Estimates, from a fitted model

The room-temperature ML-estimated enthalpy of formation for MgTh is approximately -0.03 eV/atom.